Provenance: each value below was estimated by a machine-learned model emulating the named method, and none was calculated or measured. Some random noise has been added.

Q: What is the surrogate r2SCAN relaxed film-substrate work of separation for the TiN(001)/α-cristobalite-type SiO₂(001) interface with P at 4.2 atoms per nm² (remark: not checked against measurements)? A: 0.9 J m⁻².
Applied to the interface between AgMg(110) and W₂B(101) containing an amount of O equivalent to 0.31 ML (remark: not checked against measurements), surrogate r2SCAN gives the film-substrate work of separation (including relaxation, with the impurity remaining on the surface where it is more stable) as 2.0 J m⁻².
For the relaxed adhesion energy (work per area to split the interface, minimized over which surface keeps the impurity) for Rh(111) on Sr₂TiO₄(001) with 10.7 atoms of B per square nanometre trapped beneath the film (remark: not checked against measurements), the surrogate r2SCAN value is 2.43 J m⁻².
According to surrogate r2SCAN+rVV10, the work of adhesion (energy per area to part the interface into relaxed surfaces, leaving the impurity where the energy is lower) for a film of Cu(111) on Sr-terminated SrMoO₃(001) with an amount of B equivalent to 1/2 ML at the interface (remark: this method has passed no lab check, and failed one on pairs that react) equals about 2.1 J m⁻².
In the surrogate r2SCAN description of an interface holding 1.2e15 Si atoms per square centimetre between Cr(110) and C-terminated WC(0001) (remark: not checked against measurements), the film-substrate work of separation (including relaxation, with the impurity remaining on the surface where it is more stable) is 4.25 J m⁻².
The surrogate HSE06 functional places the association energy (neutral pair from neutral constituents, energy released on pairing) for Mn on Ge's site next to interstitial Pd in zinc-blende SiGe (F-43m, an ordered alloy) at 1.4 eV.
The association energy for neutral pair from neutral constituents (positive if bound) that surrogate HSE06 assigns to the Sc_Si–F_O center in alpha-quartz silicon(IV) oxide is 6.5 eV.
Question: For a substitutional Ga atom at the boundary between Si(100) and a film of Re (remark: an idealized interface), what is the interface segregation energy in surrogate r2SCAN? Answer: -1.5 eV.
Surrogate r2SCAN+rVV10 predicts the work of separation (relaxed, with the impurity staying on whichever surface gives the lower energy) for a film of Pd(111) on La₂O₃(0001) with O at 0.56 monolayer coverage at the interface (remark: this method failed a lab check: a work of adhesion's change between two substrates) to be 1.30 J m⁻².
Estimated minimum segregation energy (interface minus semiconductor interior, at the most favourable site) for the Gd₅Si₃/Si(111) interface with a single Mg atom replacing Si (remark: an idealized interface) (surrogate r2SCAN): about -2.3 eV.
For a single C interstitial at the plane of contact between Hf₄CuSi₄ and SiGe(110) (remark: an idealized interface), we find the surrogate r2SCAN segregation energy (best interface site versus semiconductor bulk, negative values favour pile-up) to be about -2.09 eV.
At the surrogate r2SCAN+rVV10 level, the interfacial work of separation (both surfaces relaxed, impurity retained by the one that binds it more strongly) for the CuAu(101)/MoO₂(1̄01) interface with H at a coverage of 0.62 ML (remark: this method has passed no lab check, and failed one on pairs that react) is 0.6 J m⁻².
Our surrogate r2SCAN estimate of the best-site segregation energy (interface minus semiconductor interior) for the V₅Si₃ (relaxed from COD 1539602)/SiGe(100) interface with one C atom in place of a host Si atom (remark: an idealized interface) is -1.7 eV.
